# ML estimates for materials that may not exist (not first-principles results)

crystal & symmetry & functional & conduction-band effective mass [m_0] \\
\hline
trigonal K$_2$Ta$_2$ZnIn$_2$PbO$_{12}$ & P3m1, #156 & ML-r²SCAN & 0.49 \\